Approximate values from a learned model for real and hypothetical materials.

With ML-r2SCAN+rVV10 with HSE06 band edges, we obtain for R32 Ni3S2(01-12) on Fm-3m CaTe(100) (remark: this method failed a lab check) an electron barrier of 1.23 eV.

With ML-r2SCAN+rVV10 with HSE06 band edges, we obtain for FeAs$_2$(101) (Pnnm) with a TaNi$_2$(001) (I4/mmm) overlayer (remark: this method failed a lab check) an electron barrier of 0.67 eV.